Crystal & Functional & Remark & Work per unit area to separate the interface into two free surfaces [J/m2] \\
\hline
film of monoclinic titanium monoxide (20$\bar{1}$) on high-temperature barium germanate (001) & ML-r2SCAN+rVV10 & this method failed a lab check & 1.2 \\
film of orthorhombic zirconium digermanide (001) on orthorhombic arsenic pentoxide (100) & ML-r2SCAN+rVV10 & this method failed a lab check & 2.5 \\
film of monoclinic tantalum trisulfide (10$\bar{1}$) on wurtzite-stannite Cu$_{2}$MgSiS$_{4}$(110) & ML-r2SCAN+rVV10 & this method failed a lab check & 0.3 \\
film of NaCl-type potassium iodide (100) on face-centered cubic aluminum(111) & ML-r2SCAN+rVV10 & this method failed a lab check & 0.3 \\
Pmmn CuTe(001) on I4/mcm CuAl2(101), fit 2 & ML-r2SCAN+rVV10 & this method failed a lab check & 0.6 \\
film of cubic beryllium sulfide (110) on antiferroelectric lead zirconate (100), lattice match 2 & ML-r2SCAN+rVV10 & this method failed a lab check & 0.6 \\
Cmm2 V2MoO8(010) on Fm-3m Rb2PbCl6(100) & ML-r2SCAN+rVV10 & this method failed a lab check & 0.3 \\
F-43m ZnS(110) on P213 RuSi(100) & ML-r2SCAN+rVV10 & this method failed a lab check & 1.2 \\
P21/m Bi2In4S9(001) on C2221 Y3TaO7(100) & ML-r2SCAN+rVV10 & this method failed a lab check & 1.2 \\
film of face-centered cubic palladium(110) on tetragonal zirconium dihydride (101) & ML-r2SCAN+rVV10 & this method failed a lab check & 3.6 \\
film of hexagonal close-packed osmium(10$\bar{1}$0) on cubic TbNiSb(100) & ML-r2SCAN+rVV10 & this method failed a lab check & 3.4 \\
film of 3C-Ag(100) on monoclinic zirconium trisulfide (001) & ML-r2SCAN+rVV10 & this method failed a lab check & 0.8 \\
film of triclinic HZO(110) [baddeleyite (110)] on tetragonal tantalum dioxide (100) & ML-r2SCAN+rVV10 & this method failed a lab check & 1.7 \\
film of NaCl-type lithium iodide (100) on hexagonal PtSn(10$\bar{1}$0), lattice match 2 & ML-r2SCAN+rVV10 & this method failed a lab check & 0.4 \\
film of trigonal Sb$_{2}$Te(0001) on orthorhombic diniobium carbide (011) & ML-r2SCAN+rVV10 & this method failed a lab check & 2.2 \\
Pnma TiSi(001) on R-3m Sb2Te2Se(0001) & ML-r2SCAN+rVV10 & this method failed a lab check & 0.8 \\
film of tetragonal BST50(100) [perovskite (110)] on cubic rubidium hydride (100) & ML-r2SCAN+rVV10 & this method failed a lab check & 0.5 \\
film of tetragonal tantalum dioxide (100) on cubic ScNiSb(110), lattice match 2 & ML-r2SCAN+rVV10 & this method failed a lab check & 1.6 \\
film of B3 beryllium telluride (111)B on hexagonal sodium phosphide (10$\bar{1}$0) & ML-r2SCAN+rVV10 & this method failed a lab check & 1.1 \\
film of hexagonal indium nitride (0001)A on 6H silicon carbide (10$\bar{1}$0) & ML-r2SCAN+rVV10 & this method failed a lab check & 3.8 \\
Pnnm CuSe2(010) on P63/mmc Ti(0001) & ML-r2SCAN+rVV10 & this method failed a lab check & 4.1 \\
film of hexagonal BaAgSb(0001) on hexagonal aluminum nitride (11$\bar{2}$0) & ML-r2SCAN+rVV10 & this method failed a lab check & 0.5 \\
film of cubic ScPt$_{3}$(100) on orthorhombic Ag$_{3}$Sn(100) & ML-r2SCAN+rVV10 & this method failed a lab check & 3.1 \\
film of cubic titanium carbide (100) on layered hexagonal MgMoN$_{2}$(10$\bar{1}$2) & ML-r2SCAN+rVV10 & this method failed a lab check & 2.2 \\